Estimates for ideal, clean interfaces

According to surrogate r²SCAN+rVV10, a film of GaF3 (10-14) on Ba2OTe (001) has a work of separation of 0.54 J/m².
According to surrogate r²SCAN+rVV10, a film of Sc2C (0001) on Nd (0001) has a work of separation of 2.12 J/m².
At the surrogate r²SCAN+rVV10 level, a film of CoSn2 (110) on Ta (110) shows a work of separation of 3.46 J/m².
At the surrogate r²SCAN+rVV10 level, Co(0001) on HfSi(111) (FeB structure) (remark: this method has passed no lab check, and failed one on pairs that react) shows a work of separation of 3.64 J/m².
At the surrogate r²SCAN+rVV10 level, Sr (111)/VB (111) (remark: this method has passed no lab check, and failed one on pairs that react) shows a work of separation of 2.06 J/m².
According to surrogate r²SCAN+rVV10, I-42d AgAlS2(101) on I41/a CaWO4(001) has a work of separation of 0.57 J/m².
At the surrogate r²SCAN+rVV10 level, a film of tetragonal PbTiO3 (100) on TlInTe2 (110) shows a work of separation of 0.49 J/m².
According to surrogate r²SCAN+rVV10, a film of Cs (110) on ZrPtGe (101) has a work of separation of 1.04 J/m².
At the surrogate r²SCAN+rVV10 level, Pnma PbBr2(001) on P21/m Zn3Mo2O9(001) shows a work of separation of 0.44 J/m².
According to surrogate r²SCAN+rVV10, a film of Pt2Si (100) on TiPtSn (100) (remark: this method failed a lab check: work of separation) has a work of separation of 2.69 J/m².
At the surrogate r²SCAN+rVV10 level, a film of Hf2Si (001) on TaMoN (001) shows a work of separation of 2.86 J/m².
At the surrogate r²SCAN+rVV10 level, a film of PtSi (011) on Zr3O (10-11) shows a work of separation of 3.53 J/m².
According to surrogate r²SCAN+rVV10, a film of LiRhO2 (10-14) on AlAs (110) has a work of separation of 2.06 J/m².
At the surrogate r²SCAN+rVV10 level, a film of Ti2Se (100) on GaAs (110) (remark: this method failed a lab check: work of separation) shows a work of separation of 1.91 J/m².
At the surrogate r²SCAN+rVV10 level, a film of HfH2 (101) on YH2 (111) shows a work of separation of 1.39 J/m².
At the surrogate r²SCAN+rVV10 level, a film of YTaO4 (001) on Cu2ZnGeS4 (001) shows a work of separation of 0.88 J/m².
At the surrogate r²SCAN+rVV10 level, P42/mnm TaO2(100) on Cmcm CrB(010) shows a work of separation of 3.47 J/m².
At the surrogate r²SCAN+rVV10 level, a film of Cu2SnTe3 (010) on TmAu (110) shows a work of separation of 1.55 J/m².
At the surrogate r²SCAN+rVV10 level, P42/mnm MoO2(001) on Pm-3m LaPb3(111) shows a work of separation of 1.4 J/m².
At the surrogate r²SCAN+rVV10 level, a film of Ta4AlC3 (0001) on cubic CuI (100) (remark: this method failed a lab check: work of separation) shows a work of separation of 1.2 J/m².
According to surrogate r²SCAN+rVV10, Ca (001)/LaOBr (001) (remark: this method failed a lab check: a work of adhesion's change between two substrates) has a work of separation of 0.43 J/m².
At the surrogate r²SCAN+rVV10 level, a film of NbSe2 (0001) on TiTc (111) shows a work of separation of 2.45 J/m².
According to surrogate r²SCAN+rVV10, AgMg(110) on AlN(10−10) (wurtzite structure) (remark: this method failed its lab check) has a work of separation of 1.76 J/m².
At the surrogate r²SCAN+rVV10 level, a film of Pd20Te7 (11-20) on BiI3 (0001) (remark: this method failed a lab check: work of separation) shows a work of separation of 0.59 J/m².